Machine-learning estimates, not calculations

{"formula": "TaAs2(20-1) (C2/m)/Ag2BaSnS4(001) (I222) junction", "xc": "estimated r²SCAN+rVV10", "remark": "this method failed a lab check: work of separation", "work of separation [J/m²]": 0.8}
{"formula": "Pd(111) on TaN(10−11) (ε-TaN structure)", "xc": "estimated r²SCAN+rVV10", "remark": "this method has passed no lab check, and failed one on pairs that react", "work of separation [J/m²]": 3.6}